{"compound": "TiFe2/In2AsP(001) stack", "method": "ML-r2SCAN", "interfacial energy per unit area (γ_int) [J/m²]": 1.16}
{"compound": "C4H9CdCl3N2O", "space_group": "P21/c", "system": "(201) surface, from the bulk band edges", "method": "ML-HSE06", "E_vac − E_VBM [eV]": 7.89}